Learned estimates of DFT results

At the ML-r2SCAN with HSE06 band edges level, Ba-site Pd in BaTi2O5 (Pnma) (growth conditions most conducive to defect formation) (remark: further charges may be stable) shows a formation energy with the Fermi level at midgap of 1.8 eV. At the ML-DFT (r2SCAN) level, NaTlSiF6 (P21) shows an electron effective mass m* of 1.1 m₀. At the ML-r2SCAN+U level, Ca8InCr7F40 (P-1) (remark: without LO-TO splitting) shows a highest Γ-point phonon frequency of 630 cm-1. According to an ML model of a learned potential, a-Si-Al-O-N (cation ratio Si:Al = 64:36, N/(N+O) = 0.32) has a mass per unit volume of 2.7 g/cm³. According to ML-r2SCAN+rVV10 with HSE06 band edges, 1L MoSSe (S side down) supported on Ir(100) (remark: this method failed a lab check) has an n-SBH of 0.8 eV. According to ML-DFT (r2SCAN), crystalline La on top of a-Al2O3, interfacial oxygen 7 nm⁻² (remark: a learned potential made the glass; this method failed a lab check) has an effective work function (EWF) of 3.1 eV. According to ML-DFT (r2SCAN), Fe2IrPt5 (Pbam) has a plasma energy of 4.2 eV. At the ML-r2SCAN+rVV10 level, a-ZnInAlOx (Zn:In:Al = 53:24:23) (remark: a learned potential made the glass) shows a Young's modulus E of 103 GPa. At the ML model of a learned potential level, a-Si-Mg-O-N (cation ratio Si:Mg = 79:21, N/(N+O) = 0.4) shows a mass per unit volume of 2.7 g/cm³. According to ML-DFT (r2SCAN), Sr3Er2O5Br2 (I4/mmm) has a rigidity modulus of 33 GPa. At the ML-DFT (r2SCAN) level, Ru and Mo on each other's sites in MoRu3 (P-6m2) (charge: 0) shows an antisite pair formation energy (nearby sites) of -0.4 eV. According to ML-r2SCAN+rVV10, In3SiBi3Pb3Au2 (I-42m) has a ΔH_f of 0.0 eV/atom.